Estimated by a model fitted to DFT

A complex of a single vacancy and a Na interstitial in diamond (C) was studied in ML-HSE, where its association energy (Vac_C[2-] + Na_i[1+] + e⁻ → (Vac_C-Na_i)[2-], isolated defects minus complex) equals 6.68 eV.
Ag on Si's site next to Zr on Si's site in α-quartz SiO2 (P3221) was studied in ML-predicted HSE, where its association energy (Ag_Si[1+] + Zr_Si[0] → (Ag_Si-Zr_Si)[1+], isolated defects minus complex) equals 0.69 eV.
Ga on Al's site next to Sb on Al's site in α-Al2O3 (R-3c) was studied in ML-predicted HSE, where its association energy (EF at the CBM, isolated defects minus complex) equals -0.44 eV.
A complex of a Mo substitutional on Ga and a K interstitial in monoclinic Ga2O3 was studied in estimated HSE, where its association energy (EF at the CBM, isolated defects minus complex) equals 0.11 eV.
P_i diffusion in 4H-SiC (q=+5) was studied in surrogate r²SCAN, where its migration barrier equals 2.71 eV.
Within ML-HSE, a complex of an Al substitutional on Zr and a F interstitial in ordered Hf0.5Zr0.5O2 (Pc, monoclinic) (ordered alloy structure) (remark: shallow levels aren't counted) is found to have a (2-/0) defect level below the bottom of the conduction band of 3.81 eV.
Within surrogate HSE, a complex of a Si substitutional on Hf and a N interstitial in polar orthorhombic HfO2 (Pca21, orthorhombic) is found to have an association energy (Si_Hf[1+] + N_i[3+] → (Si_Hf-N_i)[4+], isolated defects minus complex) of 2.28 eV.
Within ML-HSE, a complex of a Cu interstitial and a Cu interstitial in Si is found to have an association energy (neutral defects, isolated defects minus complex) of 0.63 eV.
Co migration by the interstitial mechanism in BN (P63/mmc) (hexagonal, charge +1) was studied in estimated r²SCAN, where its migration barrier equals 0.26 eV.
Within ML-predicted HSE, Cd on Ga's site next to In on Ga's site in zinc-blende GaP (F-43m) is found to have an association energy (neutral defects, isolated defects minus complex) of -0.01 eV.
A complex of a Be substitutional on Si and a Ga substitutional on Si in β-Si3N4 was studied in ML-HSE (remark: shallow levels aren't counted), where its (1-/0) defect level below the bottom of the conduction band equals 5.12 eV.
Within surrogate HSE, Y on La's site next to interstitial Be in hexagonal La2O3 (P-3m1) (remark: shallow levels aren't counted) is found to have a (0/2+) defect level above the top of the valence band of 4.02 eV.
Migration of the As_Sn–Vac_Sn pair in rutile SnO2 (q=-3) was studied in estimated HSE, where its migration barrier equals 2.75 eV.
F migration by the vacancy mechanism in GaAs (F-43m) (zinc-blende, on As's site, paired with a vacancy of As, charge -1) was studied in estimated r²SCAN, where its migration barrier equals 2.48 eV.
Within ML-predicted r²SCAN, vanadium migration by the interstitial mechanism in CaF2 (Fm-3m) (fluorite-type, charge +3) is found to have a migration barrier of 2.18 eV.
Within ML-estimated HSE, Re on Ga's site next to a vacancy of In in InGaZnO4 (P2/m) (an ordered alloy) is found to have an association energy (EF at the CBM, isolated defects minus complex) of 1.42 eV.